crystal  symmetry  case  theory  remark  result
amorphous SiO2/HfO2 with an oxide layer of 75% V and 25% Ra  -  -  ML-DFT-r2SCAN  a learned potential made the glass; this method failed a lab check; the HfO2 is largely crystalline  threshold voltage shift ΔV_th -0.601 V
BaCa3O4  Cmmm, orthorhombic  -  ML-DFT-r2SCAN  -  average linear thermal expansion coefficient at 300 K 14.0 ×10⁻⁶ K⁻¹
CaO8Pt2Sr3  P42212, tetragonal  -  ML-DFT-HSE06  -  ε_inf 4.34
Na(110) on a corundum-structured In2O3(11−20) substrate  -  -  ML-r2SCAN+rVV10  this method failed a lab check  work of separation (WoS) 1.55 J/m^2
HfNi2  Fd-3m, cubic  -  ML-DFT-r2SCAN  -  predicted energy band gap 0.00 eV
amorphous Ge44Se39Te17  -  -  ML-r2SCAN+rVV10  a learned potential made the glass  material density 4.89 g cm⁻³
Cu(111) on a NaF(001) substrate  -  -  ML-r2SCAN+rVV10 with HSE06 band edges  -  φ_Bn 4.31 eV
non-crystalline Y–Si–O–N (34.5 at.% Y, 8.6 at.% Si, 32.4 at.% O and 24.4 at.% N)  -  -  ML-r2SCAN with HSE06's shift  a learned potential made the glass; this method failed a lab check  predicted Tauc-plot optical bandgap 3.50 eV
P-3m1 SrZn2As2(10-11) covered by P4/nmm PrOI(001)  -  -  ML-r2SCAN+rVV10 with HSE06 band edges  4f levels left out  valence band step from SrZn2As2 to PrOI -3.30 eV
B2Co2Si  Cmmm, orthorhombic  -  ML-DFT-r2SCAN  -  formation energy from the elements -0.08 eV/atom
germanium  Fd-3m, cubic  aluminum substitutional  ML-DFT-HSE06  further charges may be stable  (0/-) charge transition level above the VBM 0.03 eV
BeN12Si4SrTi4  P4mm, tetragonal  -  ML-DFT-r2SCAN  without LO-TO splitting  maximum zone-center phonon frequency (no LO-TO splitting) 1097 1/cm
Bi2MgO4  P21/c, monoclinic  -  ML-DFT-r2SCAN  -  bulk modulus 40.4 GPa
Cs3Sc2AlF12  P-1  -  ML-DFT-r2SCAN  without LO-TO splitting  maximum zone-center phonon frequency (no LO-TO splitting) 649 1/cm
Si2Ti3(211) surface  P4/mbm, tetragonal  -  ML-DFT-PBEsol  -  workfunction 4.10 eV
La3YSi4O14  P3m1  -  ML-DFT-r2SCAN  -  low-frequency dielectric constant 13.8